Surrogate-model predictions

With ML-predicted r2SCAN+rVV10, we obtain for tetragonal TiSb2(110) on top of tetragonal V3B2(100) a work of separation of 3.2 J/m².
Calculations on cubic NdHg(100) on top of hexagonal Ru(0001) with ML-predicted r2SCAN+rVV10 yield a work of separation of 3.5 J/m².
With ML-predicted r2SCAN+rVV10, we obtain for tetragonal Pt3Ge(101) on top of tetragonal Gd2BiO2(001) a work of separation of 3.3 J/m².
With ML-predicted r2SCAN+rVV10, we obtain for cubic ScS(100) on top of cubic InAs(110) (remark: this method failed a lab check: work of separation) a work of separation of 0.7 J/m².
With ML-predicted r2SCAN+rVV10, we obtain for P6/mmm ZrB2(0001) on Cmce BaSiN2(010) (remark: this method failed a lab check: work of separation) a work of separation of 1 J/m².
Calculations on hexagonal NbGe2(0001) on top of cubic Ag(100) with ML-predicted r2SCAN+rVV10 yield a work of separation of 2.1 J/m².
With ML-predicted r2SCAN+rVV10, we obtain for P63/m LaBr3(10-10) on I4/m Ga2Te5(100) a work of separation of 0.2 J/m².
With ML-predicted r2SCAN+rVV10, we obtain for P63/mmc Ta2AlC(0001) on Pnma Ru2Si(010) a work of separation of 5.9 J/m².
With ML-predicted r2SCAN+rVV10, we obtain for cubic Cu(110) on top of cubic TlCl(100) (remark: this method failed a lab check: work of separation) a work of separation of 0.7 J/m².
Calculations on hexagonal Ti(0001) on top of orthorhombic Cu2ZnSiS4(110) with ML-predicted r2SCAN+rVV10 (remark: this method failed a lab check: work of separation) yield a work of separation of 2.3 J/m².
Calculations on hexagonal YCo5(0001) on top of orthorhombic Cu2GeTe3(101) with ML-predicted r2SCAN+rVV10 yield a work of separation of 2.4 J/m².
Calculations on hexagonal BaNiO3(10-10) on top of orthorhombic BiTaO4(010) with ML-predicted r2SCAN+rVV10 yield a work of separation of 1.3 J/m².
With ML-predicted r2SCAN+rVV10, we obtain for cubic Mo(110) on top of tetragonal BaSrTi2O6(100) [perovskite (110)] (remark: this method failed a lab check: work of separation) a work of separation of 1.9 J/m².
Calculations on tetragonal CoPt(100) on top of tetragonal Y2BiO2(103) with ML-predicted r2SCAN+rVV10 yield a work of separation of 2.2 J/m².
Calculations on Im-3m Na(110) on Pm-3m MgAg(110) with ML-predicted r2SCAN+rVV10 yield a work of separation of 1 J/m².
Calculations on cubic Co(111) on top of orthorhombic YGe3(001) with ML-predicted r2SCAN+rVV10 yield a work of separation of 2.9 J/m².
With ML-predicted r2SCAN+rVV10, we obtain for P63/mmc Ru(0001) on P-3m1 Mg3Sb2(0001) (remark: this method failed a lab check: work of separation) a work of separation of 2 J/m².
Calculations on orthorhombic TiSi(001) on top of hexagonal NdGa2(0001) with ML-predicted r2SCAN+rVV10 yield a work of separation of 2.6 J/m².
With ML-predicted r2SCAN+rVV10, we obtain for cubic TbMg(110) on top of tetragonal CuGaSe2(110) (remark: this method failed a lab check: work of separation) a work of separation of 2 J/m².
Calculations on P21/m Nb2Se3(10-1) on Pca21 ZrO2(100) with ML-predicted r2SCAN+rVV10 (remark: this method failed a lab check: work of separation) yield a work of separation of 0.4 J/m².
Calculations on Pm-3m HfIr3(111) on R-3m Ti5Al2C3(0001) with ML-predicted r2SCAN+rVV10 yield a work of separation of 5.6 J/m².
Calculations on monoclinic CuAl(11-2) on top of tetragonal CdZnTe2(100) [zincblende (110)] with ML-predicted r2SCAN+rVV10 (remark: this method failed a lab check: work of separation) yield a work of separation of 1 J/m².
Calculations on Fd-3m MgCu2(110) on Fm-3m LiF(100) with ML-predicted r2SCAN+rVV10 (remark: this method failed a lab check: work of separation) yield a work of separation of 0.7 J/m².
Calculations on I4/mmm TiGa3(001) on Pnma NiSi(011) with ML-predicted r2SCAN+rVV10 yield a work of separation of 3 J/m².